Surrogate-model predictions

We ran ML-r²SCAN+rVV10 on Sr2NBr(10-11)/LaCuOSe(101) and found that its interfacial work of separation is 0.7 J m⁻².
When P4/mbm Hf3Si2(100) on Im-3m Li(100) is calculated with ML-r²SCAN+rVV10, the interfacial work of separation is 2.1 J m⁻².
When Co2AlSi2(11-20)/Al(100) is calculated with ML-r²SCAN+rVV10, the interfacial work of separation is 2.8 J m⁻².
When Zr3Al3C5(0001)/Ni3Se2(10-11) is calculated with ML-r²SCAN+rVV10, the interfacial work of separation is 2 J m⁻².
When TiAl(101) on a Ti-terminated PbTiO3(100) substrate is calculated with ML-r²SCAN+rVV10 (remark: this method failed a lab check: a work of adhesion's change between two substrates), the interfacial work of separation is 2.2 J m⁻².
We ran ML-r²SCAN+rVV10 on Zn(0001) on a ReB2(10−10) substrate (remark: this method has passed no lab check, and failed one on pairs that react) and found that its interfacial work of separation is 2.8 J m⁻².
When CoSn2(101)/YNi2(100) is calculated with ML-r²SCAN+rVV10, the interfacial work of separation is 2.6 J m⁻².
When Mo2GaC(0001)/Y2Si2O7(010) is calculated with ML-r²SCAN+rVV10 (remark: this method failed a lab check: work of separation), the interfacial work of separation is 1.3 J m⁻².
When P6422 TaSi2(10-11) on Fm-3m Rh(111) is calculated with ML-r²SCAN+rVV10, the interfacial work of separation is 4.8 J m⁻².
When Fm-3m GeTe(111) on F-43m InAs(111)A is calculated with ML-r²SCAN+rVV10, the interfacial work of separation is 0.9 J m⁻².
When Sc5Ge3(10-10)/Pt3Ge2(001) is calculated with ML-r²SCAN+rVV10, the interfacial work of separation is 3.4 J m⁻².
We ran ML-r²SCAN+rVV10 on LiPb(11-20)/TiAl3(101) and found that its interfacial work of separation is 1.7 J m⁻².
When P-6m2 WC(10-10) on Fd-3m Pd13Te3(100) is calculated with ML-r²SCAN+rVV10, the interfacial work of separation is 3.4 J m⁻².
We ran ML-r²SCAN+rVV10 on Pd(110)/V2C(010) and found that its interfacial work of separation is 4.7 J m⁻².
When Fe3Al(100)/InN(10-10) is calculated with ML-r²SCAN+rVV10 (remark: this method failed a lab check: work of separation), the interfacial work of separation is 2.5 J m⁻².
We ran ML-r²SCAN+rVV10 on cubic GaN(110)/BeF2(10-11) and found that its interfacial work of separation is 1 J m⁻².
When Bi(0001)/Sn(110) is calculated with ML-r²SCAN+rVV10, the interfacial work of separation is 0.6 J m⁻².
We ran ML-r²SCAN+rVV10 on NbPd3(001)/tetragonal YSi2(001) and found that its interfacial work of separation is 5 J m⁻².
We ran ML-r²SCAN+rVV10 on P63/mmc Dy(10-10) on Fm-3m YB12(110) and found that its interfacial work of separation is 4.5 J m⁻².
We ran ML-r²SCAN+rVV10 on Zn(0001) on an anatase-type TiO2(001) substrate (remark: this method failed a lab check: a work of adhesion's change between two substrates) and found that its interfacial work of separation is 0.6 J m⁻².
We ran ML-r²SCAN+rVV10 on HfSiS(001)/CaGeN2(001) (remark: this method failed a lab check: work of separation) and found that its interfacial work of separation is 0.7 J m⁻².
When Zr3AlN(001)/CsF(100) is calculated with ML-r²SCAN+rVV10 (remark: this method failed a lab check: work of separation), the interfacial work of separation is 0.7 J m⁻².
We ran ML-r²SCAN+rVV10 on Gd2BiO2(001)/hexagonal Co(10-10) and found that its interfacial work of separation is 3 J m⁻².
When VFeSb(110)/KPrS2(10-14) is calculated with ML-r²SCAN+rVV10, the interfacial work of separation is 1 J m⁻².